Machine-learning estimates, not calculations

Q: What does surrogate HSE06 give for a Cu–Se defect pair (Cu_i–Se_Ge) in zinc-blende SiGe in F-43m (chemically ordered alloy) (remark: shallow levels aren't counted)?
A: The charge-state transition level (+1/0) referenced to the VBM is 1.04 eV.

Q: What does ML-predicted HSE06 give for a Re–In defect pair (Re_B–In_B) in c-boron nitride?
A: The complex binding energy for n-type limit, E_F = E_c (energy released on pairing) is 0.44 eV.